{"formula": "CaMgGa2", "sg": "P4/nmm, tetragonal", "xc": "ML-r2SCAN+rVV10", "average interband dielectric loss factor ε″ over the 800–2500 nm band": 25.6}
{"formula": "K2TiCl4F2", "sg": "C2/m, monoclinic", "xc": "ML-r2SCAN+rVV10 shifted to the HSE06 gap", "zero-frequency electronic birefringence Δn(0)": 0.176}
{"formula": "Al5In10Fe18Mo3", "sg": "P3m1", "xc": "ML-r²SCAN", "remark": "probably metallic, and in good metals electrons carry most of the heat", "minimum lattice thermal conductivity [W/(m K)]": 0.88}
{"formula": "GdTe2I2", "sg": "C2/m", "xc": "ML-r2SCAN+rVV10", "predicted lowest direct bandgap [eV]": 0.73}